Machine-learning estimates, not calculations

Calculations on C_i [-2] in Si (diamond-cubic) with ML-r2SCAN yield a kinetic barrier to long-range diffusion of 0.64 eV.

Calculations on an extra O atom between lattice sites as a nearest neighbour of Y occupying one Hf site in HfO2 [Pca21] with ML-HSE06 yield an energy released by the reaction Y_Hf(0) + O_i(+2) → Y_Hf–O_i(+2) of 0.67 eV.

Calculations on In at a W site next to Lu in place of one W atom in 2H-WSe2 [P63/mmc] with estimated HSE06 (remark: shallow levels aren't counted) yield a 0/-1 transition level relative to the CBM (downward) of 1.09 eV.

With estimated r2SCAN, we obtain for interstitially diffusing Hf in charge state +2 in ZrSiO4 (zircon-type) a migration barrier of 0.51 eV.